Predictions of a model fitted to DFT for possibly hypothetical materials (not calculations).

Calculations on PaSnBr6 [C2/m, No. 12] with ML-r²SCAN+rVV10 yield a m_h* (DOS) of 21.0 m_0.
With ML-r²SCAN+rVV10, we obtain for KCsNi2Br4 [P2/m, No. 10] a m_h* (DOS) of 5.4 m_0.